- Nb<sub>3</sub>Te (111) (Pm-3n)/Bi<sub>2</sub>OS<sub>2</sub> (001) (P4/nmm) Schottky contact: ML-r2SCAN+rVV10 with HSE06 band edges (remark: this method failed a lab check) n-type Schottky barrier height -0.31 eV
- P-6m2 WN(10-12) on R-3m RbDyS2(0001): ML-r2SCAN+rVV10 with HSE06 band edges (remark: this method failed a lab check; 4f levels left out) n-type Schottky barrier height 2.94 eV
- V<sub>3</sub>B<sub>4</sub> (001) (Immm)/MgAl<sub>2</sub>O<sub>4</sub> (111) (Fd-3m) Schottky contact: ML-r2SCAN+rVV10 with HSE06 band edges (remark: this method failed a lab check) n-type Schottky barrier height 1.85 eV
- Fe<sub>2</sub>B (101) (I4/mcm)/La<sub>2</sub>O<sub>3</sub> (110) (Ia-3) Schottky contact: ML-r2SCAN+rVV10 with HSE06 band edges (remark: this method failed a lab check) n-type Schottky barrier height 1.49 eV
- Co (0001) (P6<sub>3</sub>/mmc)/MgBr<sub>2</sub> (0001) (R-3m) Schottky contact: ML-r2SCAN+rVV10 with HSE06 band edges (remark: this method failed a lab check) n-type Schottky barrier height 1.38 eV
- LaMg<sub>2</sub> (110) (Fd-3m)/Na<sub>3</sub>Sb (10-10) (P6<sub>3</sub>/mmc) Schottky contact: ML-r2SCAN+rVV10 with HSE06 band edges (remark: this method failed a lab check) n-type Schottky barrier height -0.25 eV
- Ti<sub>2</sub>AlC (0001) (P6<sub>3</sub>/mmc)/AlAs (110) (F-43m) Schottky contact: ML-r2SCAN+rVV10 with HSE06 band edges (remark: this method failed a lab check) n-type Schottky barrier height 0.59 eV
- CuAl (11-2) (C2/m)/AlN (11-20) (P6<sub>3</sub>mc) Schottky contact: ML-r2SCAN+rVV10 with HSE06 band edges (remark: this method failed a lab check) n-type Schottky barrier height 2.65 eV
- Im-3m V(110) on R3c BiAlO3(11-20): ML-r2SCAN+rVV10 with HSE06 band edges (remark: this method failed a lab check) n-type Schottky barrier height 0.68 eV
- Rh<sub>2</sub>P (111) (Fm-3m)/KNdS<sub>2</sub> (10-14) (R-3m) Schottky contact: ML-r2SCAN+rVV10 with HSE06 band edges (remark: this method failed a lab check; 4f levels left out) n-type Schottky barrier height 1.04 eV
- V<sub>2</sub>AlC (0001) (P6<sub>3</sub>/mmc)/Sb<sub>2</sub>Te<sub>3</sub> (0001) (R-3m) Schottky contact: ML-r2SCAN+rVV10 with HSE06 band edges (remark: this method failed a lab check) n-type Schottky barrier height -0.27 eV
- PtGe (001) (Pnma)/VS<sub>4</sub> (11-1) (C2/c) Schottky contact: ML-r2SCAN+rVV10 with HSE06 band edges (remark: this method failed a lab check) n-type Schottky barrier height 0.83 eV
- BaPd (010) (Cmcm)/WO<sub>3</sub> (001) (P4/nmm) Schottky contact: ML-r2SCAN+rVV10 with HSE06 band edges (remark: this method failed a lab check) n-type Schottky barrier height -0.68 eV
- Au (111) (Fm-3m)/ScAlN<sub>2</sub> (110) (Pmc2<sub>1</sub>) [wurtzite (10-10)] Schottky contact: ML-r2SCAN+rVV10 with HSE06 band edges (remark: this method failed a lab check) n-type Schottky barrier height 2.62 eV
- Ga (111) (Cmce)/SiC (110) (F-43m) Schottky contact: ML-r2SCAN+rVV10 with HSE06 band edges (remark: this method failed a lab check) n-type Schottky barrier height 0.64 eV
- HfIr<sub>3</sub> (110) (Pm-3m)/CuRhO<sub>2</sub> (01-12) (R-3m) Schottky contact: ML-r2SCAN+rVV10 with HSE06 band edges (remark: this method failed a lab check) n-type Schottky barrier height 1.13 eV
- CuSe<sub>2</sub> (010) (Pnnm)/BN (0001) (P6<sub>3</sub>/mmc) Schottky contact: ML-r2SCAN+rVV10 with HSE06 band edges (remark: this method failed a lab check) n-type Schottky barrier height 3.84 eV
- Im-3m Ta(110) on Pbcm PbO(100): ML-r2SCAN+rVV10 with HSE06 band edges (remark: this method failed a lab check) n-type Schottky barrier height 0.45 eV
- Ca (111) (Fm-3m)/HgCdTe<sub>2</sub> (100) (P-4m2) [zincblende (110)] Schottky contact: ML-r2SCAN+rVV10 with HSE06 band edges (remark: this method failed a lab check) n-type Schottky barrier height -0.49 eV
- I4/mcm V5Si3(110) on I41/amd HfSiO4(110), fit 2: ML-r2SCAN+rVV10 with HSE06 band edges (remark: this method failed a lab check) n-type Schottky barrier height 2.17 eV
- TiRu (110) (Pm-3m)/Ba<sub>4</sub>Sb<sub>2</sub>O (001) (I4/mmm) Schottky contact: ML-r2SCAN+rVV10 with HSE06 band edges (remark: this method failed a lab check) n-type Schottky barrier height -0.09 eV
- TiAl<sub>3</sub> (001) (I4/mmm)/Pb<sub>3</sub>O<sub>4</sub> (100) (Pbam) Schottky contact: ML-r2SCAN+rVV10 with HSE06 band edges (remark: this method failed a lab check) n-type Schottky barrier height 0.00 eV
- W (100) (Pm-3n)/Lu<sub>2</sub>Si<sub>2</sub>O<sub>7</sub> (110) (C2/m) Schottky contact, coincidence cell 2: ML-r2SCAN+rVV10 with HSE06 band edges (remark: this method failed a lab check) n-type Schottky barrier height 1.93 eV
- PrMg (110) (Pm-3m)/BP (110) (F-43m) Schottky contact: ML-r2SCAN+rVV10 with HSE06 band edges (remark: this method failed a lab check; 4f levels left out) n-type Schottky barrier height 1.25 eV
- Sc<sub>2</sub>C (0001) (P-3m1)/MgSiN<sub>2</sub> (010) (Pna2<sub>1</sub>) Schottky contact: ML-r2SCAN+rVV10 with HSE06 band edges (remark: this method failed a lab check) n-type Schottky barrier height 2.48 eV
- TiAl<sub>3</sub> (112) (I4/mmm)/GeO<sub>2</sub> (100) (P4<sub>2</sub>/mnm) Schottky contact: ML-r2SCAN+rVV10 with HSE06 band edges (remark: this method failed a lab check) n-type Schottky barrier height -0.04 eV
- Nb<sub>2</sub>AlC (10-10) (P6<sub>3</sub>/mmc)/Ba<sub>2</sub>Bi<sub>2</sub>O<sub>5</sub> (10-1) (P2<sub>1</sub>/c) Schottky contact: ML-r2SCAN+rVV10 with HSE06 band edges (remark: this method failed a lab check) n-type Schottky barrier height 0.21 eV
- Pd<sub>4</sub>Se (110) (P-42<sub>1</sub>c)/SrCO<sub>3</sub> (100) (Pnma) Schottky contact: ML-r2SCAN+rVV10 with HSE06 band edges (remark: this method failed a lab check) n-type Schottky barrier height 3.21 eV
- LaPt<sub>2</sub> (110) (Fd-3m)/HfO<sub>2</sub> (100) (Pca2<sub>1</sub>) Schottky contact: ML-r2SCAN+rVV10 with HSE06 band edges (remark: this method failed a lab check) n-type Schottky barrier height 1.78 eV
- ThSe (100) (Fm-3m)/SrCrO<sub>4</sub> (101) (I4<sub>1</sub>/amd) Schottky contact: ML-r2SCAN+rVV10 with HSE06 band edges (remark: this method failed a lab check) n-type Schottky barrier height 0.22 eV
- LaMg<sub>3</sub> (100) (Fm-3m)/Bi<sub>2</sub>Te<sub>3</sub> (0001) (R-3m) Schottky contact: ML-r2SCAN+rVV10 with HSE06 band edges (remark: this method failed a lab check) n-type Schottky barrier height -0.63 eV
- P63/mmc Ti(10-10) on P-3m1 SrZn2As2(10-11): ML-r2SCAN+rVV10 with HSE06 band edges (remark: this method failed a lab check) n-type Schottky barrier height 0.40 eV